Estimates, from a fitted model

IIRC the ML-estimated lattice constant a of Mg2Mn3TiO8 [Fd-3m] is around 7.58 Å.